Estimates, from a fitted model

# ML-estimated highest zone-centre phonon frequency [cm^-1]; ML-estimated Debye temperature [K]; ML-estimated Young's modulus [GPa]; ML-estimated bulk modulus [gigapascals]
orthorhombic ZnH6SO7 [No. 61] is 3636 384 41.7 34.0
FeS4Al2 is 510 366 78 59
IrHfCa2O6 is 746 428 178 176
tetragonal HgNa2I4 [No. 82] is 175 86.1 9.6 10.3
AgKS5 is 469 195 22.8 17.5
NdY3O6 is 609 446 168 145
SbTe is 159 172 47.8 38.0
SbHgSe2 [I-42d] is 205 145 32.9 27.9